Compound & Symmetry & Case & Method & Defect formation energy [eV] \\
\hline
Ba₃Au₄Sb₄ & #12 & neutral antimony vacancy, Sb-rich conditions & ML-r²SCAN+rVV10 & 1.37 \\
La₃Cu₂Sn₂ & #71 & neutral tin vacancy, Sn-rich conditions & ML-r2SCAN meta-GGA & 2.87 \\
La2Pd2Ga3 & C2/m & neutral Ga vacancy, Ga-rich & ML-r2SCAN meta-GGA & 1.42 \\
Ta₃NbO₄(AsO₄)₄ & #75 & neutral oxygen vacancy, O-rich conditions & ML-r2SCAN meta-GGA & 2.16 \\
RbBa₇Cu₃Ir₁₅O₄₇ & #1 & neutral oxygen vacancy, O-rich conditions & ML-r2SCAN meta-GGA & 0.36 \\
ZnBeTe₂ & #26 & neutral zinc vacancy, Zn-rich conditions & ML-r²SCAN+rVV10 & 2.29 \\
RbHS2O7 & Ibam & neutral Rb vacancy, Rb-rich & ML-r2SCAN meta-GGA & 6.76 \\
RhIrPt & #164 & neutral rhodium vacancy, Rh-rich conditions & ML-r2SCAN meta-GGA & 1.36 \\
ZrBe & Pm-3m & neutral Zr vacancy, Zr-rich & ML-r2SCAN meta-GGA & 3.29 \\
Sc₂ThAs₃ & #164 & neutral arsenic vacancy, As-rich conditions & ML-r2SCAN meta-GGA & 3.94 \\
Mn₆O₇ & #2 & neutral oxygen vacancy, O-rich conditions & ML-r2SCAN meta-GGA & 3.83 \\
ThNbGe₂ & #62 & neutral thorium vacancy, Th-rich conditions & ML-r2SCAN meta-GGA & 3.24 \\
Ir19W16Si26 & I4/mmm & neutral Ir vacancy, Ir-rich & ML-r2SCAN meta-GGA & 0.24 \\
Sr2CoAuN & P4/mmm & neutral Sr vacancy, Sr-rich & ML-r2SCAN meta-GGA & 2.49 \\
Na₂Sn₂Se₅ & #15 & neutral selenium vacancy, Se-rich conditions & ML-r²SCAN+rVV10 & 1.34 \\
Y₂MgSnO₆ & #146 & neutral oxygen vacancy, O-rich conditions & ML-r2SCAN meta-GGA & 5.01 \\